| Crystal | Space group | Method | E_form [eV per atom] |
|---|---|---|---|
| ordered Mg0.25Zn0.75O | Cm, No. 8 | ML-DFT (r2SCAN) | -2.0 |
| CrCoSi2Ir6Ru8 | P4/nmm, No. 129 | ML-SCAN | -0.2 |